{"formula": "interface of Ga0.8125Al0.1875P with In0.0625Al0.3125Ga0.625P on a (001) In0.875Al0.125P substrate", "xc": "ML-HSE06 + spin-orbit coupling", "remark": "this method failed a lab check", "conduction band offset of In0.0625Al0.3125Ga0.625P with respect to Al0.1875Ga0.8125P [eV]": 0.06}
{"formula": "monoclinic NaO6ReSr2", "sg": "P21/c", "xc": "ML-HSE06 hybrid DFT", "high-frequency dielectric constant": 3.82}